Estimates for ideal, clean interfaces

| Compound | Method | Remark | Result |
|---|---|---|---|
| RuB₂ (110)–Co (0001) interface | surrogate r²SCAN+rVV10 | this method has passed no lab check, and failed one on pairs that react | reversible work per unit area to separate the interface into two free surfaces 4.1 J m-2 |
| ZrTe (101̄1)/PbO (100) interface | surrogate r²SCAN+rVV10 | this method failed a lab check: work of separation | work per unit area to separate the interface into two free surfaces 0.8 J m-2 |
| CuAl₂ (110)/NiF₂ (101) interface | surrogate r²SCAN+rVV10 | this method failed a lab check: work of separation | work per unit area to separate the interface into two free surfaces 1 J m-2 |
| La(111) on Sr-ended SrZrO3(010) (orthorhombic perovskite structure) | surrogate r²SCAN+rVV10 | this method failed a lab check: a work of adhesion's change between two substrates | reversible work per unit area to separate the interface into two free surfaces 1.3 J m-2 |
| I4/mmm In(001) on Fm-3m PaN(100) | surrogate r²SCAN+rVV10 | - | work per unit area to separate the interface into two free surfaces 1.5 J m-2 |
| NaYS₂ (101̄4)/NdOCl (001) interface | surrogate r²SCAN+rVV10 | - | work per unit area to separate the interface into two free surfaces 0.7 J m-2 |
| LaZn₅ (101̄0)/HoS (100) interface | surrogate r²SCAN+rVV10 | - | work per unit area to separate the interface into two free surfaces 1.5 J m-2 |
| Pt₃Si (111̄)/Hf₃Ge₂ (110) interface | surrogate r²SCAN+rVV10 | - | work per unit area to separate the interface into two free surfaces 4.6 J m-2 |
| TiO₂ (110) (P4₂/mnm)/cubic CdS (110) interface | surrogate r²SCAN+rVV10 | - | work per unit area to separate the interface into two free surfaces 0.4 J m-2 |
| P6/mmm ScB2(10-11) on Cmcm SrSn(001) | surrogate r²SCAN+rVV10 | - | work per unit area to separate the interface into two free surfaces 1.4 J m-2 |
| Pm-3m ErMg(110) on Fm-3m TaC(100) | surrogate r²SCAN+rVV10 | - | work per unit area to separate the interface into two free surfaces 2.7 J m-2 |
| Cr₃C (001)/HgCdO₂ (100) interface | surrogate r²SCAN+rVV10 | this method failed a lab check: work of separation | work per unit area to separate the interface into two free surfaces 3.5 J m-2 |